ML estimates for materials that may not exist (not simulated directly)

SmTh₈CoSbO₂ in #129 / ML-r2SCAN meta-GGA / longitudinal sound speed 3.5 km/s